Properties predicted by machine learning for real and hypothetical materials

ML-r2SCAN with HSE06 band edges run on ZnS(001) covered by PtSn (remark: this method failed a lab check) finished: electron barrier height = 1.7 eV
ML-r2SCAN meta-GGA run on crystalline WZr/a-SiO2 (remark: a learned potential made the glass) finished: unrelaxed work of separation = 3.1 J/m²
ML-r2SCAN meta-GGA run on Zr2BeBN [P6_3/mmc] finished: resistivity ρ at 300 K = 15 micro-ohm cm
ML-HSE06 hybrid DFT run on AlPS4 [P-42c], F on S's site (remark: further charges may be stable) finished: acceptor ionization energy (0/1-) = 1.9 eV
ML-r2SCAN+rVV10 run on tetragonal BaTiO3(100) covered by D03 Fe3Al(110) (remark: this method failed a lab check) finished: work of separation per unit area = 1.9 J/m²
ML-r2SCAN with hybrid band edges run on amorphous N0.7Ga0.3O2.2 on 4H-SiC (remark: a learned potential made the glass; this method failed a lab check) finished: electron barrier height = 1.6 eV
ML-r2SCAN meta-GGA run on a-SiO2/a-HfO2 heterostructure with a ternary oxide interlayer of 75 cation% Sr and 25 cation% Dy (remark: a learned potential made the glass; this method failed a lab check; the HfO2 is largely crystalline) finished: change in threshold voltage = -1.00 V
ML-r2SCAN+rVV10 run on TlPb3O4 [Cmmm], (110) surface finished: surface energy per unit area = 0.3 J/m²
ML-GGA-PBEsol run on ZrPt5Co [P4/mmm] finished: bulk modulus B = 242 GPa
ML-r2SCAN meta-GGA run on Ti3Pt on amorphous Al2O3 with 7 O/nm² between them (remark: a learned potential made the glass; this method failed a lab check) finished: effective metal work function = 3.9 eV
ML-r2SCAN on a learned potential's paths run on Sr6Cu5O2 [P2_12_12], interstitial O diffusion, path: the easiest finished: migration energy ΔEm = 0.9 eV
ML-r2SCAN with hybrid band edges run on 4H-SiC covered by a-Al0.5Hf0.5O1.5N0.17 (remark: a learned potential made the glass; this method failed a lab check) finished: electron barrier height = 0.9 eV